# Predictions of a model fitted to DFT for possibly hypothetical materials (not simulated directly)

- O₄SbSc (P4̄2₁m): ML-r²SCAN shifted to the HSE06 gap long-wavelength Δn 0.09
- CuNiGaF6 (P-31c): ML-r²SCAN+U shifted to the HSE06 gap long-wavelength Δn 0.019
- AuAlSe₂ (gold aluminum selenide) (P4̄2₁m): ML-r²SCAN+rVV10 shifted to the HSE06 gap long-wavelength Δn 0.16
- Au₂Ba₂NpS₃Se₃Y (Cm): ML-r²SCAN+rVV10 shifted to the HSE06 gap long-wavelength Δn 0.14